These notes report only estimates from a machine-learned model of what the named methods would give, not calculations or measurements. Some random noise has been added.

Question: For SiGe (F-43m) containing the Sc_i defect and the Ni_Ge substitutional defect as nearest neighbours, what is the pair stabilization energy (energy saved by combining two neutral defects into a neutral complex) in ML-predicted HSE06? Answer: about 2.48 eV.
As for Nb-ended aluminium diboride-type NbB2(0001) coated with Cu(111), with 9.3e14 H atoms per square centimetre at the boundary (remark: not checked against measurements), the relaxed work of separation with ML-predicted r2SCAN comes out at about 2.1 J/m2.
Here the neutral-state binding energy for Br at a site normally held by O as a nearest neighbour of the Au_In substitutional defect in bixbyite In2O3 is given by ML-predicted HSE06 as 1.9 eV.
The ML-predicted HSE06 value of the incremental interstitial binding energy for the complex formed when a single Pd interstitial joins the dopant-decorated vacancy N4V in Ge (Fd-3m) (remark: all defects neutral) is 1.1 eV.
Entry for an extra Ni atom between lattice sites bound to the CV complex in silicon (remark: all defects neutral): ML-predicted HSE06 interstitial-to-cluster binding energy = 3.8 eV.
Note on Hf2Cu on Ge(001) with Mg at a site normally held by Ge at the interface (remark: an idealized interface): dopant segregation energy (positive if the dopant prefers the semiconductor interior to every interface site) with ML-predicted r2SCAN is -2.3 eV.
Here the trap binding energy (last interstitial only, all species neutral, positive if trapped) for silicon containing a single Al interstitial attached to a vacancy with two Te on neighbouring lattice sites is given by ML-predicted HSE06 as 3.6 eV.
The table lists the ML-predicted HSE06 neutral-interstitial binding energy for an extra Cu atom between lattice sites added to a complex of one vacancy and one Be on adjoining lattice sites in Ge (Fd-3m) as 2.8 eV.
Next is interstitial Cl trapped by a monovacancy with one Bi substituted in its first shell in germanium, where ML-predicted HSE06 puts the trap binding energy (last interstitial only, all species neutral, positive if trapped) at 2.7 eV.
Using ML-predicted HSE06, we find that the pair binding energy (neutral charge states, negative if unbound) for SiGe containing As at a site normally held by Si and an interstitial O atom as nearest neighbours is 0.3 eV.
For Ti-ended Mn5Si3-type Ti5Si3(0001) covered first with Zr at 0.86 monolayer coverage and then with Ag(111) (remark: this method has passed no lab check, and failed one on pairs that react), the ML-predicted r2SCAN+rVV10 work of separation is about 2.4 J/m².
Applied to Ge substituting for N adjacent to C occupying one Si site in Si2N2O (Cmc21) (remark: all defects neutral), ML-predicted HSE06 gives the binding energy as about 2.7 eV.
Applied to an interface holding 1.3e15 B atoms per square centimetre between CuZn(110) and Zr-ended 211 MAX-type Zr2SnC(0001) (remark: not checked against measurements), ML-predicted r2SCAN gives the relaxed separation work as 3.4 J/m².
The ML-predicted r2SCAN functional places the interfacial segregation energy (energy at the preferred interface site, taking the semiconductor interior as zero) for the Nb3Ir/Si(111) interface with a single Cl interstitial (remark: an idealized interface) at -1.9 eV.
The ML-predicted HSE06 prediction for the pair binding energy of the Y-on-Mo substitution and a single C atom replacing Se side by side in monolayer MoSe2 (remark: all defects neutral) is 0.83 eV.
